Predictions of a model fitted to DFT for possibly hypothetical materials:

amorphous Sb44S12Te44 | ML-DFT-r2SCAN (remark: a learned potential made the glass) | static dielectric constant ε_0 40.7
amorphous Nb56Al26Pb18 oxide | ML-DFT-r2SCAN (remark: a learned potential made the glass) | static dielectric constant ε_0 18.0
IGTO glass (Sn:In:Ga = 49:32:19) | ML-DFT-r2SCAN (remark: a learned potential made the glass) | static dielectric constant ε_0 14.7
amorphous N49Si32Mo19 oxide | ML-DFT-r2SCAN (remark: a learned potential made the glass) | static dielectric constant ε_0 7.09
amorphous Ge61Hf39 oxide | ML-DFT-r2SCAN (remark: a learned potential made the glass) | static dielectric constant ε_0 10.5
a-MgO-Ta2O5-ZrO2-Y2O3 (molar ratio 44.6:17.8:28:9.6) | ML-DFT-r2SCAN (remark: a learned potential made the glass) | static dielectric constant ε_0 18.3
a-ZrO1.33N0.44 | ML-DFT-r2SCAN (remark: a learned potential made the glass) | static dielectric constant ε_0 27.5
a-MgO-Ga2O3-WO3-TeO2 (molar ratio 58.6:14.9:14.9:11.5) | ML-DFT-r2SCAN (remark: a learned potential made the glass) | static dielectric constant ε_0 12.0